RuAl(110) on TaN-ended Ta2N(10−11) (ε-Fe2N structure) by ML-r²SCAN+rVV10 (remark: this method failed a lab check) => interfacial cleavage energy 3.33 J m-2
amorphous Si54La40B6 oxynitride with 40% N by ML-r²SCAN with HSE06's shift (remark: a learned potential made the glass; this method failed a lab check) => predicted Eg (Tauc) 4.32 eV
KNdU2O8 (#1), at T = 300 K by ML-r²SCAN => isotopically pure lattice thermal conductivity 2.96 W m-1 K-1
amorphous Al46In23Se23Ga8 oxide by ML-r²SCAN (remark: a learned potential made the glass) => static relative permittivity εr 10.4
SrMg8Sn3As8 (#2) by ML-r²SCAN and r²SCAN+rVV10 => total (electronic + ionic) dielectric constant 25.3
hexagonal Ti2AlC (0001) on cubic MgS (100) by ML-r²SCAN+rVV10 with HSE06 band edges (remark: this method failed a lab check) => Schottky barrier to the conduction band 0.10 eV
RbYSe2 (#166) by ML-r²SCAN and r²SCAN+rVV10 => total (electronic + ionic) dielectric constant 10.9
MgSn(SO4)3 (#161) by ML-r²SCAN (remark: without LO-TO splitting) => highest optical phonon frequency at Γ 1363 cm-1
Zr6C5O (#12), migration of the oxygen vacancy, ion charge: -2, path: the easiest by ML-HSE06 on a learned potential's paths => barrier height for migration 3.84 eV
Sc0.33Ti0.24Al0.22Ta0.21O1.83 glass by ML-r²SCAN with HSE06's shift (remark: a learned potential made the glass; this method failed a lab check) => predicted Eg (Tauc) 4.44 eV
β-Al1.25In0.5Ga0.25O3/β-(Al0.375Ga0.625)2O3 interface grown on β-Al0.5Ga1.5O3(−201) by an ML model of a dielectric-dependent hybrid with spin–orbit coupling (remark: this method failed a lab check) => VBO (β-Al1.25In0.5Ga0.25O3 relative to β-Al0.75Ga1.25O3) 0.28 eV
Ba2LuNbO6 (#225) by ML-r²SCAN => hole effective mass 2.08 m0